Properties predicted by machine learning:

| Crystal | Space group | Method | Remark | DD-r2SCANH minimum direct gap minus fundamental gap [eV] |
|---|---|---|---|---|
| NaErCl4 | P2/c | ML-DD-r2SCANH | 4f levels left out | 0.04 |
| orthorhombic CsMgAlF$_{6}$ | Imma | ML-DD-r2SCANH with spin-orbit coupling | - | 0.01 |
| MgB2Se2S2 | R-3m | ML-DD-r2SCANH with spin-orbit coupling | - | 0.30 |
| tetragonal potassium neodymium double tungstate | I$\bar{4}$ | ML-DD-r2SCANH | 4f levels left out | 0.03 |
| orthorhombic InSnB$_{2}$F$_{11}$ | Ama2 | ML-DD-r2SCANH with spin-orbit coupling | - | 0.05 |
| CsMg2AlTe4 | C2221 | ML-DD-r2SCANH with spin-orbit coupling | - | 0.03 |
| BrI | I41/amd | ML-DD-r2SCANH with spin-orbit coupling | - | 0.11 |
| triclinic C$_{8}$H$_{8}$N$_{4}$S | P$\bar{1}$ | ML-DD-r2SCANH with spin-orbit coupling | - | 0.05 |